Estimates, from a fitted model

compound | ML-estimated band-gap energy [electron volts]
In1.17Ga0.83CuS3.5: 1.81
ZrNiS3: 0.82
Sr8.007Sn1.943Ge0.1Bi7.949Se24: 0.64
GeSe0.9S0.1: 1.21
La2S2O: 3.09
Ge0.15Si0.85O2: 7.46
CeV2Bi0.2La0.8O8: 2.10
Na0.9K0.1V2O5: 0.89
Co3V3Cl0.9Br0.1O10: 1.85
Tl2K2TeO3: 2.06
Br3PdTl: 1.65
Ga5AgTe8 (#112): 1.06
F-43c Cu4HfSe4: 1.42
Eu3HfI7Br3: 2.29
GdNbS4 (#15): 1.55
Cs2SnSe8: 1.70
Ba2Na5NdNb2O11: 3.98
CsPbI0.39Br2.61: 2.29
CSN0.2Br0.8OCl5: 3.01
Ag3Cd2Cr3S8: 1.36
Ga0.3Sb1.7Te0.06: 0.41
AgSb2Se4S: 1.28
Fd-3m Sc2ZnO4: 5.06
SrSnN2: 1.83
AgCdSbS3: 1.91
AsIO: 2.54
La0.84Y1.16O3: 5.54
PbS0.75Se0.25: 0.34
KLaSe4Si: 2.94
NaMnFeGeO6: 1.71
Ba2SmGaS5: 3.00
CaGa1.8In0.2S4: 3.55